Estimates for ideal, clean interfaces

formula	method	remark	result
Sc(0001) on LiGaO2(010) (β-NaFeO2 structure)	ML-r2SCAN+rVV10	this method failed a lab check: a work of adhesion's change between two substrates	reversible work per unit area to separate the interface into two free surfaces 3.6 J m⁻²
B6O(01-12) deposited on SnO(001)	ML-r2SCAN+rVV10	-	work per unit area to separate the interface into two free surfaces 2.1 J m⁻²
SiC(111)B [F-43m] deposited on CdBr2(0001)	ML-r2SCAN+rVV10	-	work per unit area to separate the interface into two free surfaces 0.4 J m⁻²
P63/mmc Dy(0001) on P21/c MoO2(010)	ML-r2SCAN+rVV10	-	work per unit area to separate the interface into two free surfaces 3.8 J m⁻²
Tm(0001) deposited on Ti5Si3(10-10)	ML-r2SCAN+rVV10	-	work per unit area to separate the interface into two free surfaces 3.3 J m⁻²
MgCu2(111) deposited on TiRu(111)	ML-r2SCAN+rVV10	-	work per unit area to separate the interface into two free surfaces 3.4 J m⁻²
WSi2(110) deposited on Pd7Se2(001)	ML-r2SCAN+rVV10	-	work per unit area to separate the interface into two free surfaces 3.1 J m⁻²
Pm-3m LuPd(110) on P63/mmc C(0001)	ML-r2SCAN+rVV10	-	work per unit area to separate the interface into two free surfaces 0.9 J m⁻²
V(110)/wurtzite-structured AlN(10−10)	ML-r2SCAN+rVV10	this method failed its lab check	reversible work per unit area to separate the interface into two free surfaces 3.1 J m⁻²
WB2(0001) deposited on Sr3BiN(100)	ML-r2SCAN+rVV10	this method failed a lab check: work of separation	work per unit area to separate the interface into two free surfaces 1.9 J m⁻²
La(111)/orthorhombic perovskite-structured SrHfO3(001)	ML-r2SCAN+rVV10	this method failed a lab check: a work of adhesion's change between two substrates	reversible work per unit area to separate the interface into two free surfaces 1.6 J m⁻²
Cu(100) deposited on CaPdF6(10-11)	ML-r2SCAN+rVV10	this method failed a lab check: work of separation	work per unit area to separate the interface into two free surfaces 2.5 J m⁻²
Cmcm DyCl3(001) on Cmc21 ZrGeTe4(010)	ML-r2SCAN+rVV10	-	work per unit area to separate the interface into two free surfaces 0.1 J m⁻²
BAs(110) deposited on SiC(110) [F-43m]	ML-r2SCAN+rVV10	-	work per unit area to separate the interface into two free surfaces 2.4 J m⁻²
CoSn(20-21) deposited on Os(0001)	ML-r2SCAN+rVV10	-	work per unit area to separate the interface into two free surfaces 4 J m⁻²
P63/mmc Mo2GaC(0001) on Fd-3m LaPt2(111)	ML-r2SCAN+rVV10	-	work per unit area to separate the interface into two free surfaces 3.4 J m⁻²